Neural-network predictions for possibly hypothetical materials.

Calculations on Zr<sub>3</sub>O<sub>2</sub>(SeO<sub>3</sub>) (Cmc2<sub>1</sub>, No. 36) with ML-r²SCAN+rVV10 and r²SCAN yield a largest squared thickness coupling factor of 1.60 %.
With ML-r²SCAN+U and HSE06, we obtain for La<sub>6</sub>Ni<sub>4</sub>Sn<sub>4</sub>O<sub>21</sub> (P1, No. 1) a largest squared thickness coupling factor of 0.40 %.
Calculations on AgZnAsS4 (I-4) with ML-r2SCAN meta-GGA yield a largest squared thickness coupling factor of 0.62 %.
Calculations on tetragonal HfNbO₄ (I4₁md, no. 109) with ML-PBEsol+U yield a largest squared thickness coupling factor of 0.16 %.
With ML-r²SCAN+rVV10 and r²SCAN, we obtain for BaCaZnAs<sub>2</sub> (Cmc2<sub>1</sub>, No. 36) a largest squared thickness coupling factor of 7.21 %.
Calculations on ReSi<sub>3</sub>P<sub>3</sub> (R3m, No. 160) with ML-r2SCAN meta-GGA yield a largest squared thickness coupling factor of 0.09 %.
With ML-r2SCAN meta-GGA, we obtain for Na2FeSn4As7 (F-43m) a largest squared thickness coupling factor of 0.21 %.
Calculations on Mg2YSbO6 (R3) with ML-r2SCAN meta-GGA yield a largest squared thickness coupling factor of 0.98 %.
Calculations on AgAlGeS4 (I-4) with ML-r2SCAN meta-GGA yield a largest squared thickness coupling factor of 0.73 %.
With ML-r2SCAN meta-GGA, we obtain for indium(III) phosphate (InPO<sub>4</sub>) (P3<sub>1</sub>21, No. 152) a largest squared thickness coupling factor of 3.43 %.
Calculations on Rb<sub>2</sub>SiGeAs<sub>5</sub> (Amm2, No. 38) with ML-r²SCAN+rVV10 and r²SCAN yield a largest squared thickness coupling factor of 0.53 %.
With ML-r2SCAN meta-GGA, we obtain for aluminum orthovanadate (AlVO<sub>4</sub>) (P3<sub>1</sub>21, No. 152) a largest squared thickness coupling factor of 2.25 %.
With ML-r²SCAN+U and HSE06, we obtain for MgV<sub>3</sub>Si<sub>2</sub>O<sub>8</sub> (P3<sub>2</sub>21, No. 154) a largest squared thickness coupling factor of 0.16 %.
Calculations on AgAlTeS (Cc) with ML-r²SCAN+rVV10 and r²SCAN yield a largest squared thickness coupling factor of 0.90 %.
With ML-r²SCAN+rVV10 and r²SCAN, we obtain for TlAl4Sb5 (Imm2) a largest squared thickness coupling factor of 0.12 %.
Calculations on HgBeO<sub>2</sub> (I-42d, No. 122) with ML-r2SCAN meta-GGA yield a largest squared thickness coupling factor of 1.02 %.